## CsNpSe3 [P63/mmc]
ML-HSEsol results
estimated band gap: 0.0 eV

## RbCaTaS4 [Cm]
ML-HSE results
estimated band gap: 3.1 eV

## Rb3CrF6 [Fm-3m]
ML-HSE results
estimated band gap: 5.9 eV

## Rb2InMoF6 [Fm-3m]
ML-HSE results
estimated band gap: 3.9 eV

## NbOBr3 [C2/m]
ML-GW (G0W0 from r2SCAN) results
estimated band gap: 3.5 eV

## Pt₂MgGe [Cmcm]
ML-HSE results
estimated band gap: 0.0 eV

## Na₂Cs₂GeS₄ [C2/c]
ML-HSE results
estimated band gap: 3.7 eV

## Sc₂Ni₂O₅ [Pbam]
ML-HSE results
estimated band gap: 4.3 eV